Machine-learning estimates, not calculations

Formula  Theory  Remark  Result
Pd(111)–rock salt-structured HfC(110) interface  ML-r2SCAN+rVV10  this method has passed no lab check, and failed one on pairs that react  interface separation energy 4.65 J/m²
orthorhombic W2C(010)/rhombohedral B6P(10-11) stack  ML-r2SCAN+rVV10  this method failed a lab check: work of separation  work of separation per unit area 4.51 J/m²
P-6m2 ZrTe(10-10) on Cc Ga2Se3(010)  ML-r2SCAN+rVV10  this method failed a lab check: work of separation  work of separation per unit area 0.32 J/m²
Pnnm CuSe2(010) on I4/mmm WSi2(101)  ML-r2SCAN+rVV10  -  work of separation per unit area 1.53 J/m²
hexagonal YSi2(10-11)/hexagonal MoC(10-10) stack  ML-r2SCAN+rVV10  -  work of separation per unit area 2.79 J/m²
orthorhombic BaAg2(011)/hexagonal Mg(0001) stack  ML-r2SCAN+rVV10  -  work of separation per unit area 1.1 J/m²
F-43m NiMnSb(110) on Pca21 ZrO2(110)  ML-r2SCAN+rVV10  this method failed a lab check: work of separation  work of separation per unit area 1.62 J/m²
hexagonal Pd2Si(0001)/cubic Na2O(111) stack  ML-r2SCAN+rVV10  this method failed a lab check: work of separation  work of separation per unit area 1.11 J/m²
Pm-3m FeRh(100) on Cmcm CsCuO(010)  ML-r2SCAN+rVV10  this method failed a lab check: work of separation  work of separation per unit area 0.54 J/m²
cubic TmTl(110)/hexagonal La(0001) stack  ML-r2SCAN+rVV10  -  work of separation per unit area 1.85 J/m²
hexagonal PtSn(10-11)/tetragonal PtS(100) stack  ML-r2SCAN+rVV10  this method failed a lab check: work of separation  work of separation per unit area 2.23 J/m²
P-43m Cu3TaS4(100) on Cmc21 SrBi2Ta2O9(100)  ML-r2SCAN+rVV10  -  work of separation per unit area 0.74 J/m²
SiC(110) (F-43m)/cubic ZrCoBi(110) stack  ML-r2SCAN+rVV10  -  work of separation per unit area 3.08 J/m²
hexagonal YCo5(10-10)/cubic KI(100) stack  ML-r2SCAN+rVV10  this method failed a lab check: work of separation  work of separation per unit area 0.7 J/m²
cubic BN(100)/rhombohedral Ga2O3(0001) stack  ML-r2SCAN+rVV10  -  work of separation per unit area 2.9 J/m²
Fm-3m ThN(100) on I4/mmm MoSi2(001)  ML-r2SCAN+rVV10  -  work of separation per unit area 2.58 J/m²